IrCoCuGa (space group F-43m) by ML-r2SCAN => permittivity at 633 nm (ε1) -5.1
HfZr3Pd2 (space group P4mm) by ML-r2SCAN => permittivity at 633 nm (ε1) -4.0
La2Rh4YRu3 (space group P-4m2) by ML-r2SCAN => permittivity at 633 nm (ε1) -4.9
SrPt4Ge8 (space group I-42m) by ML-r2SCAN => permittivity at 633 nm (ε1) 6.0
Ni2Sb2Sn (space group C2/m) by ML-r2SCAN => permittivity at 633 nm (ε1) -3.5
La3Ni2Ru2P4 (space group P-3m1) by ML-r2SCAN => permittivity at 633 nm (ε1) 2.6
La3CrCo2Sn3 (space group Imm2) by ML-r2SCAN => permittivity at 633 nm (ε1) 6.1
PtTe (space group P63/mmc) by ML-r2SCAN => permittivity at 633 nm (ε1) -14.5
Hf5Zr5Sn6N2 (space group P4) by ML-r2SCAN => permittivity at 633 nm (ε1) 5.3
Sr4NTe2 (space group I4/mmm) by ML-r2SCAN => permittivity at 633 nm (ε1) 3.0
MgZr6Zn (space group Pm-3) by ML-r2SCAN => permittivity at 633 nm (ε1) -11.6
BaSi2SnBi2 (space group P6/mmm) by ML-r²SCAN+rVV10 => permittivity at 633 nm (ε1) -3.5